Estimated by a model fitted to DFT

[surrogate hybrid DFT (HSE06)] m-HfO2, La-O pair (La_Hf–O_i) (remark: shallow levels aren't counted): transition level below conduction band (+2/+1) = 5.24 eV
[surrogate hybrid DFT (HSE06)] 4H-SiC in P63mc, Pd on Si's site next to interstitial C: binding energy (positive if they attract) (Pd_Si(-1) + C_i(0) → Pd_Si–C_i(-1)) = 1.94 eV